Estimates for ideal, clean interfaces

[surrogate r²SCAN+rVV10] I-42d AgInS2(110) on I-42d AgGaSe2(110): work of separation = 1 J/m²
[surrogate r²SCAN+rVV10] Pmmn Ag₃Sn (100) on top of Pm-3m TmAu (111): work of separation = 2.15 J/m²